# ML estimates for real and hypothetical materials

With ML-r2SCAN, quasi-harmonic to first order, we obtain for LuZn11 in Pm-3m a mean linear thermal expansion at 300 K by r2SCAN of 18.1 10⁻⁶/K.
Calculations on LaMg2Zn in Cmcm with ML-r2SCAN, quasi-harmonic to first order yield a mean linear thermal expansion at 300 K by r2SCAN of 16.7 10⁻⁶/K.
With ML-r2SCAN, we obtain for AlGa3P4 in P-43m a mean linear thermal expansion at 300 K of 4.7 ppm/K.
Calculations on Mg5B6 in Cmmm with ML-r2SCAN, quasi-harmonic to first order yield a mean linear thermal expansion at 300 K by r2SCAN of 11.6 10⁻⁶/K.
Calculations on Ba2AgZn in R3m with ML-r2SCAN yield a mean linear thermal expansion at 300 K of 19.9 ppm/K.
Calculations on CaYAlZn11Rh3 in Pmmn with ML-r2SCAN, quasi-harmonic to first order yield a mean linear thermal expansion at 300 K by r2SCAN of 14.9 10⁻⁶/K.
With ML-r2SCAN, quasi-harmonic to first order, we obtain for Mn2Nb6GaW18 in Fmmm a mean linear thermal expansion at 300 K by r2SCAN of 5.6 10⁻⁶/K.
Calculations on Ra10Bi4O3 in I4/mmm with ML-r2SCAN+rVV10, quasi-harmonic to first order yield a mean linear thermal expansion at 300 K by r2SCAN of 17.7 10⁻⁶/K.
With ML-r2SCAN+rVV10, quasi-harmonic to first order, we obtain for NaLaO2 in P-3m1 a mean linear thermal expansion at 300 K by r2SCAN of 16.2 10⁻⁶/K.
With ML-r2SCAN+rVV10, quasi-harmonic to first order, we obtain for Pd6HgTe2 in I-4m2 a mean linear thermal expansion at 300 K by r2SCAN of 14.5 10⁻⁶/K.
With ML-r2SCAN+rVV10, we obtain for Sr6Mg2P in P21/c a mean linear thermal expansion at 300 K of 17.6 ppm/K.
With ML-r2SCAN, quasi-harmonic to first order, we obtain for LuAlO3 in Pbcn a mean linear thermal expansion at 300 K by r2SCAN of 5.8 10⁻⁶/K.
Calculations on Be6Zn11Cd3Se12S8 in P-1 with ML-r2SCAN yield a mean linear thermal expansion at 300 K of 7.6 ppm/K.
With ML-r2SCAN, quasi-harmonic to first order, we obtain for TaCoIrZn in I-4m2 a mean linear thermal expansion at 300 K by r2SCAN of 8.0 10⁻⁶/K.
Calculations on Y3Ni4B4C3 in I4/mmm with ML-r2SCAN yield a mean linear thermal expansion at 300 K of 7.9 ppm/K.
With ML-r2SCAN, quasi-harmonic to first order, we obtain for VO2(IO3) in Pc a mean linear thermal expansion at 300 K by r2SCAN of 16.1 10⁻⁶/K.
With ML-r2SCAN, quasi-harmonic to first order, we obtain for YScNi10 in Pmmm a mean linear thermal expansion at 300 K by r2SCAN of 10.7 10⁻⁶/K.
With ML-r2SCAN+rVV10, quasi-harmonic to first order, we obtain for BaMn2O3 in Fdd2 a mean linear thermal expansion at 300 K by r2SCAN of 9.2 10⁻⁶/K.
With ML-r2SCAN+rVV10, we obtain for Pd2VSe6 in P-3m1 a mean linear thermal expansion at 300 K of 12.1 ppm/K.
With ML-r2SCAN, we obtain for Zr3N4 (zirconium(IV) nitride) in I-43d a mean linear thermal expansion at 300 K of 9.5 ppm/K.
With ML-r2SCAN, we obtain for Ca7H8C28N16O16 in P-1 a mean linear thermal expansion at 300 K of 12.5 ppm/K.
With ML-r2SCAN, quasi-harmonic to first order, we obtain for Zr2O3 in P41 a mean linear thermal expansion at 300 K by r2SCAN of 6.4 10⁻⁶/K.
With ML-r2SCAN, quasi-harmonic to first order, we obtain for Nd2Cr2C3 in C2/m a mean linear thermal expansion at 300 K by r2SCAN of 7.1 10⁻⁶/K.
Calculations on Hf12Al4Fe3Ru in Im-3m with ML-r2SCAN, quasi-harmonic to first order yield a mean linear thermal expansion at 300 K by r2SCAN of 7.5 10⁻⁶/K.
Calculations on Ti3NiGe3Bi2C2 in Pmmn with ML-r2SCAN yield a mean linear thermal expansion at 300 K of 10.9 ppm/K.
Calculations on CsLaSiO4 in P21/c with ML-r2SCAN, quasi-harmonic to first order yield a mean linear thermal expansion at 300 K by r2SCAN of 12.3 10⁻⁶/K.
Calculations on BaTa7Ga2As3 in Fmmm with ML-r2SCAN yield a mean linear thermal expansion at 300 K of 8.2 ppm/K.
Calculations on YMnSiO5 in C2/c with ML-r2SCAN, quasi-harmonic to first order yield a mean linear thermal expansion at 300 K by r2SCAN of 5.8 10⁻⁶/K.
With ML-r2SCAN, quasi-harmonic to first order, we obtain for FeNi11Al4 in I4/mmm a mean linear thermal expansion at 300 K by r2SCAN of 10.5 10⁻⁶/K.
With ML-r2SCAN, quasi-harmonic to first order, we obtain for FeIrGa in P-3m1 a mean linear thermal expansion at 300 K by r2SCAN of 10.1 10⁻⁶/K.
With ML-r2SCAN, quasi-harmonic to first order, we obtain for In3Sn in Pm-3n a mean linear thermal expansion at 300 K by r2SCAN of 24.8 10⁻⁶/K.
With ML-r2SCAN, we obtain for SrRh2Sn2 in I4/mmm a mean linear thermal expansion at 300 K of 11.4 ppm/K.